Approximate values from a learned model for materials that may not exist (not calculations):

Formula, Method, Remark, E_form [eV atom⁻¹]
amorphous Al57Ta23Si20 oxide, ML-r2SCAN, a learned potential made the glass, -3.0
amorphous (Al2O3)0.388(Y2O3)0.264(SiO2)0.347, ML-r2SCAN, a learned potential made the glass, -3.3
amorphous Ge39Si7Sb7S47, ML-r²SCAN+D3, a learned potential made the glass, -0.2
amorphous Te97Al3 oxynitride with 5% N, ML-r2SCAN, a learned potential made the glass, -1.4
amorphous Si19Sb14Te67 (at.%), ML-r²SCAN+D3, a learned potential made the glass, 0.0
amorphous Sc59Si41 oxynitride with 22% N, ML-r2SCAN, a learned potential made the glass, -2.9
amorphous Si39Ge8Se42S11, ML-r²SCAN+D3, a learned potential made the glass, -0.3
amorphous Si7As16Sb16Se61 (at.%), ML-r²SCAN+D3, a learned potential made the glass, -0.2
amorphous (SiO2)0.686(Y2O3)0.183(SrO)0.13, ML-r2SCAN, a learned potential made the glass, -3.3
amorphous Ge15Sb12Te73 (at.%), ML-r²SCAN+D3, a learned potential made the glass, 0.1
amorphous Si0.69Y0.21Al0.1ON0.56, ML-r2SCAN, a learned potential made the glass, -2.4
amorphous Si0.54Al0.24La0.22O0.88N0.59, ML-r2SCAN, a learned potential made the glass, -2.4
amorphous (SiO2)0.606(La2O3)0.143(TiO2)0.16(SrO)0.091, ML-r2SCAN, a learned potential made the glass, -3.2
amorphous Si0.7Sr0.17Mg0.13O1.3N0.27, ML-r2SCAN, a learned potential made the glass, -2.7
amorphous Si0.85Sc0.15O1.65N0.18, ML-r2SCAN, a learned potential made the glass, -2.8
amorphous Ga32Ge24S40Bi4, ML-r²SCAN+D3, a learned potential made the glass, -0.4
"amorphous Ta2O5–SiO2 (62.6 mol% Ta2O5, 37.4 mol% SiO2)", ML-r2SCAN, a learned potential made the glass, -2.9
amorphous (TiO2)0.604(SiO2)0.297(Y2O3)0.099, ML-r2SCAN, a learned potential made the glass, -3.1
amorphous As44Sb21Se10S25 (at.%), ML-r²SCAN+D3, a learned potential made the glass, 0.0
amorphous Ga6Si16As39Te39 (at.%), ML-r²SCAN+D3, a learned potential made the glass, 0.0
"amorphous SiO2–La2O3 (92.5 mol% SiO2, 7.5 mol% La2O3)", ML-r2SCAN, a learned potential made the glass, -3.0
amorphous Si8Te34Se58 (at.%), ML-r²SCAN+D3, a learned potential made the glass, 0.0
"amorphous SiTiAlOxNy (Si:Ti:Al = 89:7:4, O:N = 92:8)", ML-r2SCAN, a learned potential made the glass, -2.7
amorphous La0.55Si0.45O0.86N0.57, ML-r2SCAN, a learned potential made the glass, -2.6
amorphous Ge12Sb28Te60, ML-r²SCAN+D3, a learned potential made the glass, 0.0
"amorphous SiYTiOxNy (Si:Y:Ti = 41:31:28, O:N = 89:11)", ML-r2SCAN, a learned potential made the glass, -3.0
amorphous Si0.61Ta0.39O1.71N0.33, ML-r2SCAN, a learned potential made the glass, -2.6
amorphous Ge15As17Te53Se15 (at.%), ML-r²SCAN+D3, a learned potential made the glass, 0.1
amorphous Ge10As9S81 (at.%), ML-r²SCAN+D3, a learned potential made the glass, -0.1
amorphous (Al2O3)0.25(MgO)0.487(SiO2)0.262, ML-r2SCAN, a learned potential made the glass, -3.0
amorphous As55Zn32La13 oxynitride with 8% N, ML-r2SCAN, a learned potential made the glass, -2.1
amorphous As33Sb15Te19Se33 (at.%), ML-r²SCAN+D3, a learned potential made the glass, 0.0